ML-r2SCAN+U+rVV10 predicts that cadmium diiodide [P-3m1, No. 164] (remark: without LO-TO splitting) has a maximum zone-center phonon frequency (no LO-TO splitting) of 147 1/cm.
ML-DFT-r2SCAN predicts that Sb2XeF14 [P-1, No. 2] (remark: without LO-TO splitting) has a maximum zone-center phonon frequency (no LO-TO splitting) of 717 1/cm.
ML-DFT-r2SCAN predicts that NaSrAsO4 [Pnma, No. 62] (remark: without LO-TO splitting) has a maximum zone-center phonon frequency (no LO-TO splitting) of 868 1/cm.
ML-r2SCAN+U gives Ta2ZnBi2H2O10 [P21/c] (remark: without LO-TO splitting) a maximum zone-center phonon frequency (no LO-TO splitting) of 3571 1/cm.
ML-DFT-r2SCAN predicts that Na3MgHP2O8 [Pban, No. 50] (remark: without LO-TO splitting) has a maximum zone-center phonon frequency (no LO-TO splitting) of 1974 1/cm.
ML-r2SCAN+rVV10 gives Mg3Zn14HgTe11Se7 [R3m, No. 160] (remark: without LO-TO splitting) a maximum zone-center phonon frequency (no LO-TO splitting) of 290 1/cm.
ML-r2SCANh predicts that CuSc2O4 [Fd-3m] (remark: without LO-TO splitting) has a maximum zone-center phonon frequency (no LO-TO splitting) of 641 1/cm.
ML-r2SCAN+rVV10 gives Mg2CdZnS4 [Pmn21] (remark: without LO-TO splitting) a maximum zone-center phonon frequency (no LO-TO splitting) of 361 1/cm.
ML-DFT-r2SCAN predicts that Tl2CuRhCl6 [Fm-3m] (remark: without LO-TO splitting) has a maximum zone-center phonon frequency (no LO-TO splitting) of 306 1/cm.
ML-r2SCAN+U gives CaCoH5 [C2/c, No. 15] (remark: without LO-TO splitting) a maximum zone-center phonon frequency (no LO-TO splitting) of 1965 1/cm.
ML-DFT-r2SCAN predicts that Bi12NbO20 [I23] (remark: without LO-TO splitting) has a maximum zone-center phonon frequency (no LO-TO splitting) of 712 1/cm.
ML-r2SCAN+rVV10 gives BaFeSbO4 [P63, No. 173] (remark: without LO-TO splitting) a maximum zone-center phonon frequency (no LO-TO splitting) of 790 1/cm.
ML-r2SCANh gives YAg3PdO4 [C2/m, No. 12] (remark: without LO-TO splitting) a maximum zone-center phonon frequency (no LO-TO splitting) of 613 1/cm.
ML-DFT-r2SCAN gives Sr5Zr2AlBrO9 [P21/c, No. 14] (remark: without LO-TO splitting) a maximum zone-center phonon frequency (no LO-TO splitting) of 780 1/cm.
ML-r2SCANh predicts that dirubidium tungstate [Fd-3m, No. 227] (remark: without LO-TO splitting) has a maximum zone-center phonon frequency (no LO-TO splitting) of 967 1/cm.
ML-DFT-r2SCAN predicts that Ca5Tb6O14 [P63/mcm, No. 193] (remark: without LO-TO splitting) has a maximum zone-center phonon frequency (no LO-TO splitting) of 670 1/cm.